Machine-learning estimates, not calculations

Formula, Theory, Work of separation (WoS) [J m⁻²]
rhombohedral Ni3C(01-12) covered by bcc Ta(110), ML-r2SCAN+rVV10, 4.92